Approximate values: calculated results with some random noise added.

Question: For S on O's site next to Sn on Hf's site in monoclinic HfO2 (P21/c) (remark: a level of S_O–Sn_Hf may be missing), what is the metastable transition level above valence band (+3/+2) in approximate HSE06? Answer: 0.8 eV.
For reference, the approximate HSE06 metastable transition level above valence band (-1/-2) for the lanthanum–magnesium complex (La_Hf–Mg_Hf) in monoclinic HfO2 (No. 14) (remark: the host may rearrange around La_Hf–Mg_Hf(-1)) is 1.55 eV.
The metastable transition level above valence band (0/-1) that approximate HSE06 assigns to a hydrogen interstitial (H_i) in ZnTe is 0.79 eV.
For the metastable transition level above valence band (0/-1) of the nitrogen–hydrogen complex (N_O–H_i) in cubic Y2O3 (No. 206), approximate HSE06 yields 5.14 eV.
[approximate HSE06] The metastable transition level above valence band (+2/+1) for the fluorine–vacancy complex (F_O–Vac_Sr) in tetragonal SrTiO3 (remark: sensitive to the host's soft mode; the perfect host can distort, which the reference lacks; the host may rearrange around F_O–v_Sr(+2); a lower state of F_O–v_Sr(+2) may be missing) is 1.3 eV.
Approximate r2SCAN puts the metastable transition level above valence band (+1/0) for O on As's site next to Sn on Ga's site in zinc-blende GaAs (F-43m) at -0.5 eV.
Approximate r2SCAN | Hf on Ga's site next to S on O's site in β-Ga2O3 (C2/m) (remark: Hf_Ga–S_O(+5) may not be converged; the host may rearrange around Hf_Ga–S_O(+5)) | metastable transition level above valence band (+5/+4) | 0.64 eV
Approximate HSE06 metastable transition level above valence band (0/-1) for interstitial O in cubic Y2O3 (Ia-3): about 2.61 eV.
The metastable transition level above valence band (+1/0) that approximate HSE06 assigns to C on La's site in hexagonal La2O3 (P-3m1) (remark: C_La can rearrange into a lower defect) is 5.03 eV.
For the phosphorus–phosphorus complex (P_Si–P_Si) in beta-Si3N4, approximate r2SCAN gives the metastable transition level above valence band (+1/0) as about 1.6 eV.
The value we adopt for the approximate HSE06 metastable transition level above valence band (+5/+4) of N on O's site next to Ti on Hf's site in monoclinic HfO2 (P21/c) (remark: the host may rearrange around N_O–Ti_Hf(+5)) is about 0.86 eV.
The approximate r2SCAN result for the metastable transition level above valence band (-2/-3) of the strontium–vacancy complex (Sr_Hf–Vac_O) in o-HfO2 (No. 29) is 4.95 eV.
When a vacancy of Zn next to a vacancy of Zn in zinc-blende ZnSe (F-43m) (remark: v_Zn–v_Zn(0) can rearrange into a lower defect; the host may rearrange around v_Zn–v_Zn(0); v_Zn–v_Zn can rearrange into a lower defect) is treated with approximate r2SCAN, the metastable transition level above valence band (0/-1) is 0.20 eV.
The metastable transition level above valence band (-2/-3) for C on N's site next to C on Si's site in β-Si3N4 (P63/m), according to approximate HSE06, is 4.6 eV.
